Surrogate-model predictions (not simulated directly).

* intermetallic Mg2ZnSn (Fm-3m, cubic): ML-r²SCAN formation energy per atom 0.0 eV atom⁻¹
* film of Rh3Ti on a-Al2O3, interfacial oxygen 4.5 nm⁻²: ML-r²SCAN (remark: a learned potential made the glass) W_sep (unrelaxed) 2.7 J/m^2
* In2O6Te (P321, trigonal): ML-HSE06 predicted band gap 3.1 eV
* amorphous Ge48Si13As13Te26: ML-HSE06 (remark: a learned potential made the glass) predicted electronic band gap ignoring tail states 1.4 eV
* amorphous Si70Ca24Cd6 oxynitride with 60% N: ML-r²SCAN+rVV10 (remark: a learned potential made the glass) elastic modulus 133 GPa
* intermetallic ScV6Sn6 (R-3m, rhombohedral): ML-r²SCAN bulk elastic modulus 111 GPa
* francium copper neptunium selenide FrCuNpSe3 (Cc, monoclinic): ML-r²SCAN+rVV10 average lattice thermal conductivity κL at 300 K without isotope scattering (Boltzmann transport equation, r2SCAN) 1.2 W/(m K)
* tetragonal CsAgO(101)/TiO2(100) (P42/mnm) interface: ML-r²SCAN+rVV10 with HSE06 band edges hole barrier from CsAgO into TiO2 2.4 eV
* La4AgGeO (Cmcm): ML-HSE06 predicted band gap 0.0 eV
* monoclinic Bi2O3(10-1) covered by rhombohedral PtCoO2(01-12): ML-r²SCAN+rVV10 (remark: this method failed a lab check) work of separation 0.9 J/m^2
* HfZr6Nb (Amm2): ML-r²SCAN formation energy per atom 0.1 eV atom⁻¹
* intermetallic Au3In2Cu (Immm, orthorhombic): ML-r²SCAN ħω_p 7.3 eV
* GaSbSeS2 (Cmc21): ML-r²SCANh electronic part of the relative permittivity (εel) 7.8
* hafnium gallium carbide Hf2GaC (P63/mmc, hexagonal), Hf diffusion via vacancies, path: the easiest: ML-r²SCAN on a learned potential's paths diffusion energy barrier 3.3 eV
* tantalum molybdenum carbide TaMo2C2 (R-3m, rhombohedral), (11-26) surface: an ML model of the study of adsorption in HSE06 (starting from r²SCAN's structures) E_ads of OH (HSE06) -1.4 eV
* Gd2Mo3O12 (Pbcn), interstitial H: ML-DD-RSH-CAM (remark: further charges may be stable) (0/-) CTL above the VBM 6.7 eV
* intermetallic Zr3Ag5 (P4/mmm, tetragonal): ML-r²SCAN ħω_p 3.4 eV
* polar orthorhombic HfO2 (Pca21, orthorhombic), Nb at the Hf position (NbHf): ML-r²SCAN with HSE06 band edges (remark: further charges may be stable) (+/0) CTL above the VBM 3.7 eV
* CaPdZn4 (F-43m), (100) surface: ML-r²SCAN H2O adsorption energy (r2SCAN) -0.7 eV
* amorphous Ge69Sc31 oxynitride with 50% N: ML-r²SCAN with HSE06's shift (remark: a learned potential made the glass; this method failed a lab check) predicted optical gap E_opt from Tauc extrapolation 3.6 eV
* BaCd2Hf2O7 (Imm2): ML-r²SCAN electronic part of the relative permittivity (εel) 4.5
* La2UFe2WO12 (P-31c): ML-r²SCAN+U hole mass 5 m_e
* potassium sodium beryllium phosphide K2Na2BeP2 (R-3m, rhombohedral), H at an interstitial site (H_i), at the chemical potential limit most favorable to the defect: ML-r²SCAN with HSE06 band edges (remark: further charges may be stable) defect formation energy at mid-gap 1.0 eV
* tetragonal MnF2(100) covered by orthorhombic Sr3As4(110): ML-r²SCAN+rVV10 (remark: this method failed a lab check) work of separation 0.9 J/m^2
* strontium titanium lead oxide SrTiPbO5 (C2/c, monoclinic): ML-r²SCAN predicted band gap 2.2 eV
* C2H5BrN6PbS (P21/c, monoclinic): ML-r²SCAN+rVV10 predicted band gap 3.4 eV
* intermetallic Ti6Al4Pd5Au30(2-1-16) surface (R3, rhombohedral): an ML model of the study of adsorption in HSE06+D4 (starting from r²SCAN's structures) E_ads(H) from HSE06+D4 -0.4 eV
* orthorhombic NaAlF4(010)/tetragonal Pb2ZrTiO6(110) [perovskite (100)] interface: ML-r²SCAN+rVV10 with HSE06 band edges hole barrier from NaAlF4 into Pb2ZrTiO6 -4.6 eV
* film of largely disordered ZnZr on a-Al2O3, interfacial oxygen 2 nm⁻²: ML-r²SCAN (remark: a learned potential made the glass; this method failed a lab check) EWF 3.7 eV
* strontium manganese germanide Sr8Mn2Ge (C2/m, monoclinic): ML-r²SCAN predicted band gap 0.0 eV
* P21/m V2O5(001) on P3121 GaPO4(10-12): ML-r²SCAN+rVV10 with HSE06 band edges hole barrier from V2O5 into GaPO4 -0.6 eV
* calcium thallium gallium selenide CaTl3Ga5Se10 (C2/c, monoclinic), (100) surface: ML-r²SCAN+rVV10 VBM depth below vacuum 5.6 eV